Gd3Si5 on H-terminated diamond(110) was studied in ML-r²SCAN with HSE06 band edges (remark: this method failed a lab check; 4f levels left out), where its φBn equals 4.30 eV.
Within ML-r²SCAN with HSE06 band edges, NbNi3/Ge(110) (remark: this method failed a lab check) is found to have a φBn of 0.51 eV.
Within ML-r²SCAN with HSE06 band edges, Nb3Au2/InGaP2(001) (remark: this method failed a lab check) is found to have a φBn of 0.81 eV.
AuSn/Si(110), with P segregation was studied in ML-r²SCAN with HSE06 band edges (remark: this method failed a lab check), where its φBn equals 0.50 eV.
Hf2Cu on GaN(0001) was studied in ML-r²SCAN with HSE06 band edges (remark: this method failed a lab check), where its φBn equals 1.06 eV.
La2Ni3/AlN(0001) was studied in ML-r²SCAN with HSE06 band edges (remark: this method failed a lab check), where its φBn equals 2.62 eV.
Ru2Si/β-Ga2O3(-201) was studied in ML-r²SCAN with HSE06 band edges (remark: this method failed a lab check), where its φBn equals 0.16 eV.
La2Sb on ZnO(000-1) was studied in ML-r²SCAN with HSE06 band edges (remark: this method failed a lab check), where its φBn equals -0.04 eV.
Sr5Ge3/AlGaN2(10-10) was studied in ML-r²SCAN with HSE06 band edges (remark: this method failed a lab check), where its φBn equals 1.93 eV.
Nb3In/CdSe(000-1) was studied in ML-r²SCAN with HSE06 band edges (remark: this method failed a lab check), where its φBn equals 0.22 eV.
RhO2/Si(001), with S segregation was studied in ML-r²SCAN with HSE06 band edges (remark: this method failed a lab check), where its φBn equals 0.54 eV.
AgZn/6H-SiC(000-1) was studied in ML-r²SCAN with HSE06 band edges (remark: this method failed a lab check), where its φBn equals 2.59 eV.